Surrogate-model predictions

quartz (silica) in No. 154, Sr-F pair (Sr_Si–Fᵢ) by surrogate HSE06 => association energy (positive = bound) for Sr_Si⁻² + Fᵢ⁻¹ ⇌ (Sr_Si-Fᵢ)⁻³ -0.62 eV
zinc-blende gallium phosphide in No. 216, Ca-Re pair (Ca_Ga–Re_Ga) by ML-HSE06 => association energy (positive = bound) for Ca_Ga⁻¹ + Re_Ga⁺¹ ⇌ (Ca_Ga-Re_Ga)⁰ 0.51 eV
wurtzite GaN in P63mc, Mg on Ga's site next to Ti on Ga's site by ML-HSE06 => association energy (positive = bound) for Mg_Ga⁻¹ + Ti_Ga⁺¹ ⇌ (Mg_Ga-Ti_Ga)⁰ 0.6 eV
cubic diamond (carbon), F-Sn pair (F_C–Sn_C) by surrogate HSE06 => association energy (positive = bound) for p-type limit, EF = Ev 2.98 eV
ZrSiO4 in I41/amd, F on O's site next to Re on Zr's site by ML-predicted HSE06 => association energy (positive = bound) for F_O⁺¹ + Re_Zr⁺¹ ⇌ (F_O-Re_Zr)⁺² -0.29 eV
rhombohedral perovskite lanthanum aluminate, Be-C pair (Be_La–Cᵢ) by ML-estimated HSE06 => association energy (positive = bound) for neutral defects 4.64 eV
anatase TiO2 in I41/amd, Re on Ti's site next to Sb on Ti's site by estimated HSE06 => association energy (positive = bound) for Re_Ti⁺³ + Sb_Ti⁺¹ ⇌ (Re_Ti-Sb_Ti)⁺⁴ -0.24 eV
2H-molybdenum disulfide in No. 194, In-P pair (In_Mo–P_Mo) by ML-predicted HSE06 => association energy (positive = bound) for neutral defects 0.34 eV
zinc-blende aluminum arsenide, F-W pair (F_As–W_Al) by ML-estimated HSE06 => association energy (positive = bound) for F_As⁺² + W_Al⁺¹ ⇌ (F_As-W_Al)⁺³ 0.31 eV
theta-alumina, F-Na pair (F_O–Naᵢ) by estimated HSE06 => association energy (positive = bound) for neutral defects 2.14 eV
β-Ga2O3 in C2/m, F on O's site next to W on Ga's site by surrogate HSE06 => association energy (positive = bound) for F_O⁺¹ + W_Ga⁺² ⇌ (F_O-W_Ga)⁺³ -0.87 eV
bixbyite yttrium oxide, Ag-Zn pair (Ag_Y–Zn_Y) by ML-HSE06 => association energy (positive = bound) for Ag_Y⁰ + Zn_Y⁰ ⇌ (Ag_Y-Zn_Y)⁰ 1.02 eV
cubic boron arsenide, N-O pair (N_As–Oᵢ) by surrogate HSE06 => association energy (positive = bound) for N_As⁰ + Oᵢ⁰ ⇌ (N_As-Oᵢ)⁰ 0.97 eV
h-BN in P63/mmc, Cl on N's site next to interstitial N by ML-estimated HSE06 => association energy (positive = bound) for Cl_N⁺² + Nᵢ⁻¹ ⇌ (Cl_N-Nᵢ)⁺¹ 4.36 eV
zinc-blende SiGe in F-43m, Au on Si's site next to interstitial Li, an ordered alloy by ML-estimated HSE06 => association energy (positive = bound) for Au_Si⁰ + Liᵢ⁺¹ ⇌ (Au_Si-Liᵢ)⁺¹ 0.29 eV
monoclinic hafnium oxide in No. 14, Lu-Sn pair (Lu_Hf–Sn_Hf) by ML-HSE06 => association energy (positive = bound) for n-type limit, EF = Ec -0.32 eV
fluorite calcium fluoride, Nb-Se pair (Nb_Ca–Se_F) by ML-predicted HSE06 => association energy (positive = bound) for Nb_Ca⁺¹ + Se_F⁻¹ ⇌ (Nb_Ca-Se_F)⁰ 1.6 eV
sphalerite (zinc sulfide), C-C pair (C_S–C_S) by ML-estimated HSE06 => association energy (positive = bound) for p-type limit, EF = Ev 1.45 eV
HfSiO4 in I41/amd, F on O's site next to Te on O's site by ML-estimated HSE06 => association energy (positive = bound) for F_O⁺¹ + Te_O⁺² ⇌ (F_O-Te_O)⁺³ -0.17 eV
bixbyite indium oxide in No. 206, Hf-Cr pair (Hf_In–Crᵢ) by estimated HSE06 => association energy (positive = bound) for Fermi level at the host's own trapped hole's level -1.14 eV
4H-silicon carbide, Ge-Pt pair (Ge_C–Pt_Si) by ML-estimated HSE06 => association energy (positive = bound) for Ge_C⁰ + Pt_Si⁻¹ ⇌ (Ge_C-Pt_Si)⁻¹ 0.53 eV
zinc-blende InP in F-43m, Si on In's site next to interstitial Li by ML-estimated HSE06 => association energy (positive = bound) for neutral defects -0.4 eV
monoclinic ZrO2 in P21/c, Cd on Zr's site next to N on O's site by ML-predicted HSE06 => association energy (positive = bound) for Cd_Zr⁻² + N_O⁻¹ ⇌ (Cd_Zr-N_O)⁻³ -0.43 eV
hexagonal lanthanum oxide, complex formed by a Nb dopant on a La site and interstitial vanadium by estimated HSE06 => association energy (positive = bound) for Nb_La⁺¹ + vanadiumᵢ⁺¹ ⇌ (Nb_La-vanadiumᵢ)⁺² 0.82 eV